Estimates for ideal, clean interfaces

MgAg(110) [Pm-3m]/barium triselenide (101) [P-421m] junction; estimated r²SCAN+rVV10 (remark: this method failed a lab check: work of separation); work per unit area to separate the interface into two free surfaces: 1.41 J m-2
gallium nitride (110) [F-43m]/thallium antimony telluride (10-14) [R-3m] junction; estimated r²SCAN+rVV10; work per unit area to separate the interface into two free surfaces: 1.05 J m-2
LaRh2(110) [Fd-3m]/gallium nitride (11-20) [P63mc] junction; estimated r²SCAN+rVV10 (remark: this method failed a lab check: work of separation); work per unit area to separate the interface into two free surfaces: 2.26 J m-2
CoGa(110) [Pm-3m]/thorium tetrachloride (100) [I41/amd] junction; estimated r²SCAN+rVV10 (remark: this method failed a lab check: work of separation); work per unit area to separate the interface into two free surfaces: 0.25 J m-2
P42/mnm MoO2(101) on P63/mmc MgMoN2(0001); estimated r²SCAN+rVV10 (remark: this method failed a lab check: work of separation); work per unit area to separate the interface into two free surfaces: 2.84 J m-2
tantalum hemicarbide (0001) [P-3m1]/palladium ditelluride (0001) [P-3m1] junction; estimated r²SCAN+rVV10; work per unit area to separate the interface into two free surfaces: 2.69 J m-2
Bi2Al4O9(001) [Pbam]/silver zinc tin sulfide (001) [I-42m] junction; estimated r²SCAN+rVV10; work per unit area to separate the interface into two free surfaces: 0.59 J m-2
iridium monosilicide (010) [Pnma]/strontium indate (100) [Pnma] junction; estimated r²SCAN+rVV10 (remark: this method failed a lab check: work of separation); work per unit area to separate the interface into two free surfaces: 2.43 J m-2
Pm-3m LiTl(100) on Pnma PdSi(011); estimated r²SCAN+rVV10; work per unit area to separate the interface into two free surfaces: 1.85 J m-2
cuprous ferrite (01-12) [R-3m]/zinc telluride (100) [F-43m] junction; estimated r²SCAN+rVV10; work per unit area to separate the interface into two free surfaces: 0.75 J m-2
Sb2Te(0001) [P-3m1]/Ta2Ni(110) [I4/mcm] junction; estimated r²SCAN+rVV10; work per unit area to separate the interface into two free surfaces: 2.88 J m-2
YAg(111) [Pm-3m]/tantalum dioxide (100) [P42/mnm] junction; estimated r²SCAN+rVV10; work per unit area to separate the interface into two free surfaces: 1.66 J m-2
TiGa3(101) [I4/mmm]/ruthenium(10-11) [P63/mmc] junction; estimated r²SCAN+rVV10; work per unit area to separate the interface into two free surfaces: 4.6 J m-2
Ti2GaN(10-11) [P63/mmc]/dihafnium silicide (001) [I4/mcm] junction; estimated r²SCAN+rVV10; work per unit area to separate the interface into two free surfaces: 3.18 J m-2
trinickel silicide (110) [Pm-3m]/chromium monoboride (010) [Cmcm] junction; estimated r²SCAN+rVV10; work per unit area to separate the interface into two free surfaces: 5.07 J m-2
zirconium disilicide (001) [Cmcm]/iridium oxide (100) [P42/mnm] junction; estimated r²SCAN+rVV10; work per unit area to separate the interface into two free surfaces: 4.53 J m-2
zirconium diboride (11-20) [P6/mmm]/tantalum trisulfide (10-1) [P21/m] junction; estimated r²SCAN+rVV10; work per unit area to separate the interface into two free surfaces: 1.27 J m-2
Pm-3m TbZn(100) on P6/mmm MgB2(10-10); estimated r²SCAN+rVV10; work per unit area to separate the interface into two free surfaces: 3.71 J m-2
Gd2BiO2(001) [I4/mmm]/zirconia(100) [P42/nmc] junction; estimated r²SCAN+rVV10 (remark: this method failed a lab check: work of separation); work per unit area to separate the interface into two free surfaces: 2.01 J m-2
tantalum hemicarbide (01-11) [P-3m1]/Ca2Ga2O5(010) [Ima2] junction; estimated r²SCAN+rVV10 (remark: this method failed a lab check: work of separation); work per unit area to separate the interface into two free surfaces: 2.63 J m-2
tantalum nitride (11-20) [P-62m]/nickel(II) sulfide (11-20) [R3m] junction; estimated r²SCAN+rVV10; work per unit area to separate the interface into two free surfaces: 0.85 J m-2
Fm-3m TiN(100) on Fm-3m YSb(100); estimated r²SCAN+rVV10; work per unit area to separate the interface into two free surfaces: 1 J m-2
yttrium diboride (10-11) [P6/mmm]/diplatinum silicide (101) [I4/mmm] junction; estimated r²SCAN+rVV10; work per unit area to separate the interface into two free surfaces: 2.79 J m-2
Ta5N6(0001) [P63/mcm]/vanadium phosphide (10-10) [P63/mmc] junction; estimated r²SCAN+rVV10; work per unit area to separate the interface into two free surfaces: 2.36 J m-2